amorphous Si26.4B15.5O22.1N36 by ML-r2SCAN+rVV10 (remark: a learned potential made the glass) => Young modulus 150 GPa
Cs4BaCa2CdI12 (space group #14), (010) slab by ML-r2SCAN+rVV10 => ionisation energy 6.14 eV